Output of a DFT surrogate for possibly hypothetical materials (not first-principles results)

According to ML-r2SCAN+rVV10, monolayer GaSe on TiN(100) has an ideal work of separation (unrelaxed) of 0.59 J/m2.

According to ML-r2SCAN+rVV10, a Cd (0001) contact to 1L-h-BN has an ideal work of separation (unrelaxed) of 0.32 J/m2.

According to ML-r2SCAN+rVV10, a RhTe2 contact to 1L-HfSe2 has an ideal work of separation (unrelaxed) of 0.28 J/m2.

According to ML-r2SCAN+rVV10, a Ca2N contact to 1L-GaSe has an ideal work of separation (unrelaxed) of 1.47 J/m2.

According to ML-r2SCAN+rVV10, monolayer HfS2 on ZrSiS has an ideal work of separation (unrelaxed) of 0.26 J/m2.

According to ML-r2SCAN+rVV10, a Cu (100) contact to 1L-ZrNCl has an ideal work of separation (unrelaxed) of 0.44 J/m2.

At the ML-r2SCAN+rVV10 level, a NbC (100) contact to 1L-PtTe2 shows an ideal work of separation (unrelaxed) of 0.88 J/m2.

According to ML-r2SCAN+rVV10, a W (110) contact to 1L-MoSe2 has an ideal work of separation (unrelaxed) of 1.52 J/m2.

According to ML-r2SCAN+rVV10, an As (01-12) contact to 1L-SnSe has an ideal work of separation (unrelaxed) of 0.44 J/m2.

At the ML-r2SCAN+rVV10 level, monolayer WSSe (S side down) on PtTe2 shows an ideal work of separation (unrelaxed) of 0.29 J/m2.

According to ML-r2SCAN+rVV10, monolayer GeSe on Ag(110) has an ideal work of separation (unrelaxed) of 0.97 J/m2.

According to ML-r2SCAN+rVV10, monolayer Sb2Te3 on Pt3Sn(111) has an ideal work of separation (unrelaxed) of 1.30 J/m2.

According to ML-r2SCAN+rVV10, a Cu (110) contact to 1L-HfSe2 has an ideal work of separation (unrelaxed) of 1.00 J/m2.

At the ML-r2SCAN+rVV10 level, a Mg (10-10) contact to 1L-MoS2 shows an ideal work of separation (unrelaxed) of 0.66 J/m2.

At the ML-r2SCAN+rVV10 level, an Al (110) contact to 1L-ZrSe3 shows an ideal work of separation (unrelaxed) of 1.30 J/m2.

At the ML-r2SCAN+rVV10 level, a CoSi2 (110) contact to 1L-MoSSe (Se side down) shows an ideal work of separation (unrelaxed) of 0.59 J/m2.